These calculated values have been blurred a little, so none is exact

[approximate r2SCAN] MoS2 [P63/mmc], interstitial K diffusion, bulk 2H, charge +1 (remark: r2SCAN's barrier changed by -0.35 eV from the smaller supercell to the larger, so it may not be converged in the cell's size): migration enthalpy (within the (0 0 1) plane) = 0.89 eV